# ML estimates for known or invented materials (not simulated directly)

According to ML-r²SCAN, Ba9Ca3Te4O8 (P21) (remark: without LO-TO splitting) has a highest phonon wavenumber at q = 0 (without LO–TO splitting) of 468 1/cm.